Q: What does ML-r2SCAN+rVV10 give for BaMgF₄(010) on a Rb₂O(111) substrate (remark: this method failed a lab check)?
A: The work per unit area to separate the interface into two free surfaces is 0.4 J/m².

Task: estimate the ML-r2SCAN+rVV10 result for CoGe₂(201) on an Ag(100) substrate, fit 3 (remark: this method failed a lab check).
Answer: work per unit area to separate the interface into two free surfaces 2.1 J/m²

Q: What does ML-r2SCAN+rVV10 give for YRh₂(111) on a CrB(010) substrate, fit 3 (remark: this method failed a lab check)?
A: The work per unit area to separate the interface into two free surfaces is 4.2 J/m².

Q: What does ML-r2SCAN+rVV10 give for MoO₃(100) on a LuPO₄(100) substrate (remark: this method failed a lab check)?
A: The work per unit area to separate the interface into two free surfaces is 0.4 J/m².

Q: What does ML-r2SCAN+rVV10 give for Fm-3m Pt(100) on Fm-3m Fe3Al(100) (remark: this method failed a lab check)?
A: The work per unit area to separate the interface into two free surfaces is 5.5 J/m².

Task: estimate the ML-r2SCAN+rVV10 result for CaTiO₃(010) on a BeTe(110) substrate (remark: this method failed a lab check).
Answer: work per unit area to separate the interface into two free surfaces 0.8 J/m²

Q: What does ML-r2SCAN+rVV10 give for MgAl₂O₄(110) on a MgS(100) substrate (remark: this method failed a lab check)?
A: The work per unit area to separate the interface into two free surfaces is 1.0 J/m².

Q: What does ML-r2SCAN+rVV10 give for SnWO₄(010) on a PbS(111) substrate (remark: this method failed a lab check)?
A: The work per unit area to separate the interface into two free surfaces is 0.5 J/m².

Task: estimate the ML-r2SCAN+rVV10 result for MgF₂(110) on an InGaN₂(110) [wurtzite (10-10)] substrate (remark: this method failed a lab check).
Answer: work per unit area to separate the interface into two free surfaces 0.8 J/m²

Q: What does ML-r2SCAN+rVV10 give for Pm-3m BaZrO3(100) on R-3 La4Ti3O12(10-14) (remark: this method failed a lab check)?
A: The work per unit area to separate the interface into two free surfaces is 1.7 J/m².

Q: What does ML-r2SCAN+rVV10 give for SnS₂(0001) on a CdAs₂O₆(101̄1) substrate, fit 3 (remark: this method failed a lab check)?
A: The work per unit area to separate the interface into two free surfaces is 0.3 J/m².

Q: What does ML-r2SCAN+rVV10 give for Cu₃TaSe₄(110) on a Sb₂Se₃(100) substrate (remark: this method failed a lab check)?
A: The work per unit area to separate the interface into two free surfaces is 0.5 J/m².

Q: What does ML-r2SCAN+rVV10 give for P63/mmc Ti2AlC(0001) on R-3m RbYS2(11-20) (remark: this method failed a lab check)?
A: The work per unit area to separate the interface into two free surfaces is 1.5 J/m².

Q: What does ML-r2SCAN+rVV10 give for bcc W(110) on a GeSe(001) substrate (remark: this method failed a lab check)?
A: The work per unit area to separate the interface into two free surfaces is 2.5 J/m².

Q: What does ML-r2SCAN+rVV10 give for GaP(110) on an InGaO₃(112̄0) substrate (remark: this method failed a lab check)?
A: The work per unit area to separate the interface into two free surfaces is 1.2 J/m².

Q: What does ML-r2SCAN+rVV10 give for Hf(0001) on a CaCl₂(010) substrate (remark: this method failed a lab check)?
A: The work per unit area to separate the interface into two free surfaces is 0.9 J/m².

Q: What does ML-r2SCAN+rVV10 give for Sr₃GeO(100) on a CaPdF₆(011̄2) substrate (remark: this method failed a lab check)?
A: The work per unit area to separate the interface into two free surfaces is 4.0 J/m².

Task: estimate the ML-r2SCAN+rVV10 result for YbPd(110) on a BAs(110) substrate (remark: this method failed a lab check).
Answer: work per unit area to separate the interface into two free surfaces 2.1 J/m²

Task: estimate the ML-r2SCAN+rVV10 result for Zr₃AlN(021) on a ZnSb₂O₆(100) substrate (remark: this method failed a lab check).
Answer: work per unit area to separate the interface into two free surfaces 5.1 J/m²

Task: estimate the ML-r2SCAN+rVV10 result for C2/c Ta6S(100) on P21/m HfTe3(001) (remark: this method failed a lab check).
Answer: work per unit area to separate the interface into two free surfaces 2.1 J/m²

Task: estimate the ML-r2SCAN+rVV10 result for NiMnSb(110) on a TiN(100) substrate, fit 2 (remark: this method failed a lab check).
Answer: work per unit area to separate the interface into two free surfaces 1.5 J/m²

Task: estimate the ML-r2SCAN+rVV10 result for Ti₃InN(111) on a MnIr(110) substrate (remark: this method failed a lab check).
Answer: work per unit area to separate the interface into two free surfaces 5.1 J/m²

Q: What does ML-r2SCAN+rVV10 give for R-3m NaTmS2(10-14) on I4/mmm Ba2ZrO4(110), fit 2 (remark: this method failed a lab check)?
A: The work per unit area to separate the interface into two free surfaces is 1.0 J/m².

Task: estimate the ML-r2SCAN+rVV10 result for ScAlN₂(110) [wurtzite (10-10)] on a LaYO₃(001) substrate (remark: this method failed a lab check).
Answer: work per unit area to separate the interface into two free surfaces 2.2 J/m²

Task: estimate the ML-r2SCAN+rVV10 result for NdZn(110) on a NaHF₂(011̄2) substrate (remark: this method failed a lab check).
Answer: work per unit area to separate the interface into two free surfaces 0.6 J/m²

Task: estimate the ML-r2SCAN+rVV10 result for Hf₃Te₂(001) on a Cr₃Si(100) substrate (remark: this method failed a lab check).
Answer: work per unit area to separate the interface into two free surfaces 1.5 J/m²

Q: What does ML-r2SCAN+rVV10 give for Nb₃Pt(100) on a ScAl₃(100) substrate, fit 4 (remark: this method failed a lab check)?
A: The work per unit area to separate the interface into two free surfaces is 3.8 J/m².

Q: What does ML-r2SCAN+rVV10 give for rhombohedral MoS₂(0001) on an YPo(100) substrate (remark: this method failed a lab check)?
A: The work per unit area to separate the interface into two free surfaces is 0.8 J/m².

Task: estimate the ML-r2SCAN+rVV10 result for RhTe(101̄1) on a MgH₂(110) substrate (remark: this method failed a lab check).
Answer: work per unit area to separate the interface into two free surfaces 0.9 J/m²

Q: What does ML-r2SCAN+rVV10 give for In(110) on a Cr(110) substrate (remark: this method failed a lab check)?
A: The work per unit area to separate the interface into two free surfaces is 2.6 J/m².

Task: estimate the ML-r2SCAN+rVV10 result for cubic GaN(110) on a CuAl(112̄) substrate (remark: this method failed a lab check).
Answer: work per unit area to separate the interface into two free surfaces 2.3 J/m²

Q: What does ML-r2SCAN+rVV10 give for LiTl(110) on a TiN(100) substrate (remark: this method failed a lab check)?
A: The work per unit area to separate the interface into two free surfaces is 1.0 J/m².